Calculated results with some random noise added

Within approximate HSE06, substitutional S on the N sublattice next to interstitial N in wurtzite AlN [P63mc] is found to have a binding energy (positive if they attract) (S_N(+1) + N_i(0) → S_N–N_i(+1)) of -0.48 eV.
An Al_Hf substitution next to zirconium on the hafnium site in monoclinic HfO2 was studied in approximate HSE06, where its pair binding energy (Al_Hf(0) + Zr_Hf(0) → Al_Hf–Zr_Hf(0)) equals 0.22 eV.
Within approximate HSE06, aluminum substituting for titanium next to a nitrogen atom occupying an oxygen site in anatase TiO2 is found to have a +4/+1 level, VBM-referenced of 2.2 eV.
The Zr_Al-H_i complex in corundum (Al2O3) was studied in approximate HSE06, where its ε(+2/0) − E_V equals 4.25 eV.
Ag on Cd's site next to As on Te's site in zinc-blende CdTe was studied in approximate HSE06, where its -1/-2 level relative to the VBM equals 0.85 eV.
The nearest-neighbour configuration of one O atom in an interstitial position and Ga at a site normally held by Si in SiGe, ordered as zinc blende (the real alloy is random) was studied in approximate HSE06, where its binding energy when E_F lies at the valence band's top equals -0.08 eV.
Within approximate HSE06, substitutional Ge on the Zr sublattice paired with substitutional La on the Zr sublattice in monoclinic ZrO2 is found to have a ε(-1/-3) − E_V of 3.86 eV.
Tungsten migration by the interstitial mechanism in GaSb [F-43m] (zinc-blende, charge 0) was studied in approximate HSE06 (remark: At the highest saddle the closed shell isn't the lowest electronic state; If the spin changes on the way, to 2 unpaired electrons, the barrier in r2SCAN in the smaller cell could be as low as 1.24 eV; In r2SCAN, in the smaller cell, this record's own spin lies at only 1.50 eV at the highest saddle of the path with 2 unpaired electrons; If the spin changes on the way, to 4 unpaired electrons, the barrier in HSE06 could be as low as 1.10 eV), where its migration energy (in all three dimensions) equals 1.5 eV.